Estimates from a network trained on simulations for possibly hypothetical materials (not calculations):

the tetragonal CuAl$_2$(110)/orthorhombic ZnGeN$_2$(010) interface was studied in ML-r2SCAN+rVV10 (remark: this method failed a lab check), where its separation work equals 2.33 J/m^2. the orthorhombic KO(010)/cubic CdS(110) interface was studied in ML-r2SCAN+rVV10 (remark: this method failed a lab check), where its separation work equals 0.45 J/m^2. Pnma Cd2GeAs4(100) on R3m MoS2(0001) was studied in ML-r2SCAN+rVV10 (remark: this method failed a lab check), where its separation work equals 0.26 J/m^2. the orthorhombic Y$_4$C$_5$(100)/orthorhombic TiGe$_2$(111) interface was studied in ML-r2SCAN+rVV10 (remark: this method failed a lab check), where its separation work equals 1.92 J/m^2.